Ti₃W(PO₄)₆ (R3, No. 146) / ML-r²SCAN / mh*: 14.5 m_e